Estimates for ideal, clean interfaces

chalcopyrite CuInTe₂(103) grown on rhombohedral Ba₃Nb₂O₈(011̄5) / estimated r²SCAN+rVV10 / interfacial work of separation 0.73 J m-2
P213 RhSi(100) on Pm-3m FeRh(100) / estimated r²SCAN+rVV10 / interfacial work of separation 3.85 J m-2
kagome CoSn(101̄0) grown on bcc Ta(110) / estimated r²SCAN+rVV10 / interfacial work of separation 3.81 J m-2
Im-3m V(110) on P63/mmc InGaO3(10-12) / estimated r²SCAN+rVV10 (remark: this method failed a lab check: work of separation) / interfacial work of separation 4.35 J m-2
CsCl-type PrCd(111) grown on palmierite-type Sr₃V₂O₈(0001) / estimated r²SCAN+rVV10 (remark: this method failed a lab check: work of separation) / interfacial work of separation 1.51 J m-2
M'-GdTaO₄(010) grown on wurtz-stannite Cu₂HgSiSe₄(010) / estimated r²SCAN+rVV10 / interfacial work of separation 0.28 J m-2
rock-salt ErAs(100) grown on orthorhombic SrZnO₂(001) / estimated r²SCAN+rVV10 (remark: this method failed a lab check: work of separation) / interfacial work of separation 1.27 J m-2
kagome CoSn(0001) grown on CsCl-type NdCd(111) / estimated r²SCAN+rVV10 / interfacial work of separation 3.35 J m-2
cubic LaPd₃(100) grown on hexagonal Hf₂S(0001) / estimated r²SCAN+rVV10 / interfacial work of separation 4.68 J m-2
monoclinic TiO(201) grown on orthorhombic LaInO₃(100) / estimated r²SCAN+rVV10 (remark: this method failed a lab check: work of separation) / interfacial work of separation 2.51 J m-2
Pm-3m Ni3Si(111) on F-43m BN(111)B / estimated r²SCAN+rVV10 (remark: this method failed a lab check: work of separation) / interfacial work of separation 3.05 J m-2
cubic V₃Sb(100) grown on CaFe2O4-type SrIn₂O₄(001) / estimated r²SCAN+rVV10 (remark: this method failed a lab check: work of separation) / interfacial work of separation 1.95 J m-2
marcasite-type CuSe₂(101) grown on cubic CsHgF₃(100) / estimated r²SCAN+rVV10 (remark: this method failed a lab check: work of separation) / interfacial work of separation 0.67 J m-2
Pnma ZrPtGe(001) on P-3m1 NiTe2(0001) / estimated r²SCAN+rVV10 / interfacial work of separation 1.68 J m-2
Re(0001) coating on Zr-terminated SrZrO₃(101) (orthorhombic perovskite type) / estimated r²SCAN+rVV10 (remark: this method failed a lab check: a work of adhesion's change between two substrates) / interfacial work of separation 1.52 J m-2
cubic NaCl(100) grown on rhombohedral NaTmS₂(101̄4) / estimated r²SCAN+rVV10 / interfacial work of separation 0.74 J m-2
cubic BaNbO₃(110) grown on cubic ScPt₃(100) / estimated r²SCAN+rVV10 / interfacial work of separation 2 J m-2
cubic LaPd₃(110) grown on 2H-AgAlO₂(101̄0) / estimated r²SCAN+rVV10 (remark: this method failed a lab check: work of separation) / interfacial work of separation 1.53 J m-2
bcc Nb(110) grown on rhombohedral TlSbTe₂(112̄0) / estimated r²SCAN+rVV10 (remark: this method failed a lab check: work of separation) / interfacial work of separation 2.12 J m-2
tetragonal CdAs₂(100) grown on tetragonal AgLaOS(001) / estimated r²SCAN+rVV10 / interfacial work of separation 1.16 J m-2
cubic ScS(100) grown on half-Heusler VFeSb(100) / estimated r²SCAN+rVV10 (remark: this method failed a lab check: work of separation) / interfacial work of separation 1.74 J m-2
fcc Ni(110) grown on hcp Lu(101̄1) / estimated r²SCAN+rVV10 / interfacial work of separation 4.65 J m-2
monoclinic TaSb₂(001) grown on tetragonal V₈N(100) / estimated r²SCAN+rVV10 / interfacial work of separation 4.18 J m-2
FeB-type ZrGe(001) grown on cubic ScB₁₂(110) / estimated r²SCAN+rVV10 / interfacial work of separation 2.8 J m-2